Surrogate-model predictions

Compound, Functional, Remark, Work of separation [J/m²]
orthorhombic Ni₃B(010) on top of tetragonal RbAlF₄(100), ML-predicted r2SCAN+rVV10, this method failed a lab check: work of separation, 0.62
orthorhombic Cr₃C₂(001) on top of AlB2-type YSi₂(10-11), ML-predicted r2SCAN+rVV10, -, 3.36
monoclinic CoGe(110) on top of tetragonal CuBSe₂(101), ML-predicted r2SCAN+rVV10, this method failed a lab check: work of separation, 1.78
Pnma SrNbO3(010) on I4/mmm Pt2Si(112), ML-predicted r2SCAN+rVV10, -, 2.52
tetragonal Ba₃In₂O₆(001) on top of rutile CoF₂(100), ML-predicted r2SCAN+rVV10, -, 0.72
orthorhombic ScGe₂(021) on top of orthorhombic RbO(001), ML-predicted r2SCAN+rVV10, this method failed a lab check: work of separation, 0.45
P42/mnm Ti2N(110) on P4/mmm TiAl(110), ML-predicted r2SCAN+rVV10, -, 3.2
Pnma PtSi(100) on P63/m Ba4Ta2O9(0001), ML-predicted r2SCAN+rVV10, this method failed a lab check: work of separation, 0.68
trigonal NiTe₂(0001) on top of cubic antiperovskite Ca₃PN(100), ML-predicted r2SCAN+rVV10, this method failed a lab check: work of separation, 1.07
B-terminated AlB₂(0001)–Hf(0001) interface, ML-predicted r2SCAN+rVV10, "this method has passed no lab check, and failed one on pairs that react", 5.33
tetragonal TiGa₃(112) on top of hexagonal Re(0001), ML-predicted r2SCAN+rVV10, -, 3.96
MoSi2-type TaNi₂(001) on top of α-Pt₂Si(112), ML-predicted r2SCAN+rVV10, -, 3.89
rhombohedral NiS(11-20) on top of WC-type ZrTe(10-10), ML-predicted r2SCAN+rVV10, -, 0.43
cubic V₃Si(100) on top of orthorhombic Nb₃B₄(001), ML-predicted r2SCAN+rVV10, -, 5.21
Fm-3m CoSi2(110) on I41/amd Mg2NF(001), ML-predicted r2SCAN+rVV10, this method failed a lab check: work of separation, 1.25
P21/c MoO2(100) on Cmcm Zr3AlN(001), ML-predicted r2SCAN+rVV10, -, 2.73
1T'-MoTe₂(001) on top of hexagonal KSnAs(10-10), ML-predicted r2SCAN+rVV10, this method failed a lab check: work of separation, 0.45
I41/amd YSi2(101) on Im-3m Mo(110), ML-predicted r2SCAN+rVV10, -, 3.74
tetragonal CrO₂(110) on top of hexagonal AgCoO₂(10-10), ML-predicted r2SCAN+rVV10, this method failed a lab check: work of separation, 1.16
Pm-3n Mo3Si(110) on P4132 Nb3Al2C(110), ML-predicted r2SCAN+rVV10, -, 4.99
tetragonal CuAl₂(110) on top of TiSi2-type RuAl₂(101), ML-predicted r2SCAN+rVV10, this method failed a lab check: work of separation, 2.88
hexagonal Ti(10-10) on top of hexagonal MgB₂(10-11), ML-predicted r2SCAN+rVV10, -, 3.94
P63/mmc V2AlC(0001) on P63/mmc Be(0001), ML-predicted r2SCAN+rVV10, -, 4.47
trigonal MgBe₂N₂(0001) on top of orthorhombic Sr₂Ge(100), ML-predicted r2SCAN+rVV10, -, 0.52
trigonal Te(10-10) on top of pyrochlore Ca₂Nb₂O₇(110), ML-predicted r2SCAN+rVV10, -, 0.25
hexagonal BN(0001) on top of chalcopyrite CaGeN₂(110), ML-predicted r2SCAN+rVV10, -, 0.59
orthorhombic Ag₃AsS₄(010) on top of cubic CdF₂(111), ML-predicted r2SCAN+rVV10, -, 0.46
hexagonal Zr₃Al₃C₅(0001) on top of cubic NdB₆(111), ML-predicted r2SCAN+rVV10, -, 2.16
I4/mmm VNi3(001) on Fm-3m SrS(100), ML-predicted r2SCAN+rVV10, this method failed a lab check: work of separation, 1.24
bcc Ta(110) on top of hexagonal MgB₂(0001), ML-predicted r2SCAN+rVV10, -, 7.44
P4/mbm YB4(110) on R3m InSe(0001), ML-predicted r2SCAN+rVV10, this method failed a lab check: work of separation, 1.03
P4/mcc TaTe4(100) on P6/mmm NbB2(10-11), ML-predicted r2SCAN+rVV10, -, 0.85